Surrogate-model predictions

{"compound": "orthorhombic BiVO4(010)/ZnSnF6(01-12) interface", "method": "ML-r²SCAN+rVV10", "W_sep [J/m2]": 0.8}
{"compound": "P6/mmm YSi2(11-20) on R-3m Bi2Se3(0001)", "method": "ML-r²SCAN+rVV10", "remark": "this method failed a lab check: work of separation", "W_sep [J/m2]": 0.6}
{"compound": "AgCd2GaS4(010)/PrNbO4(22-1) interface", "method": "ML-r²SCAN+rVV10", "W_sep [J/m2]": 0.9}
{"compound": "trigonal GeO2(01-11)/KI(110) interface", "method": "ML-r²SCAN+rVV10", "W_sep [J/m2]": 0.6}
{"compound": "Fm-3m Rh(111) on P-3m1 Zr5Te6(10-10)", "method": "ML-r²SCAN+rVV10", "W_sep [J/m2]": 2.9}
{"compound": "Ti3SiC2(0001)/Ag2SeO4(001) interface", "method": "ML-r²SCAN+rVV10", "remark": "this method failed a lab check: work of separation", "W_sep [J/m2]": 6}
{"compound": "Ni(001) on a C49-structured HfSi2(111) substrate", "method": "ML-r²SCAN+rVV10", "remark": "this method has passed no lab check, and failed one on pairs that react", "W_sep [J/m2]": 4.7}
{"compound": "W2B(001)/Fe3Si(110) interface", "method": "ML-r²SCAN+rVV10", "W_sep [J/m2]": 5.2}
{"compound": "Pm-3m NdHg(110) on Cmcm ZrSi2(001)", "method": "ML-r²SCAN+rVV10", "W_sep [J/m2]": 2.1}
{"compound": "Fd-3m Bi2Ir2O7(100) on R-3 BaSnF6(01-12)", "method": "ML-r²SCAN+rVV10", "remark": "this method failed a lab check: work of separation", "W_sep [J/m2]": 0.5}
{"compound": "BaMg2Bi2(10-11)/CaZn2P2(10-11) interface", "method": "ML-r²SCAN+rVV10", "W_sep [J/m2]": 0.7}
{"compound": "TiN(001) on a tugarinovite-structured MoO2(100) substrate", "method": "ML-r²SCAN+rVV10", "remark": "this method has passed no lab check, and failed one on pairs that react", "W_sep [J/m2]": 2.1}
{"compound": "LaSF(101)/AgLaOS(001) interface", "method": "ML-r²SCAN+rVV10", "W_sep [J/m2]": 0.9}
{"compound": "V2AlC(0001)/Hf5Si3(0001) interface", "method": "ML-r²SCAN+rVV10", "W_sep [J/m2]": 4.6}
{"compound": "FeB(210)/tetragonal BaTiO3(100) interface", "method": "ML-r²SCAN+rVV10", "remark": "this method failed a lab check: work of separation", "W_sep [J/m2]": 1.7}
{"compound": "Ir(111) on a Ti-terminated aluminium diboride-structured TiB2(0001) substrate", "method": "ML-r²SCAN+rVV10", "remark": "this method has passed no lab check, and failed one on pairs that react", "W_sep [J/m2]": 6.5}